Values estimated by a neural network for real and hypothetical materials.

Task: estimate the ML-r2SCAN result for the (112) facet of tetragonal Mg6Si2Ge4Ir3Ru (P-4m2, #115).
Answer: work function 4.1 eV

Task: estimate the ML-r2SCAN result for the (100) facet of monoclinic SrZn2Re2 (P21/m, #11).
Answer: work function 3.1 eV